ML estimates.

Crystal, Space group, Theory, in-plane (ab) hole effective mass [m0]
SrMn(MoO₄)₂, P3̄m1, ML-r²SCAN, 5.5
SrHf₄(AsO₄)₆, R3̄, ML-r²SCAN, 26.6
Sr₂CuAgAs₂, P6̄m2, ML-r²SCAN, 0.128
V₃TeI₇, P3m1, ML-r2SCAN+rVV10, 3.2
Fr2Cs3Rb6NaP4, R3c, ML-r2SCAN+rVV10, 3.02
Ba3Ta2Cr2W2O18, P-31c, ML-r²SCAN, 6.1
DyIn₃C₃, P6₃/mmc, ML-r²SCAN, 0.55
TlAs₂, P4₃2₁2, ML-r²SCAN, 0.83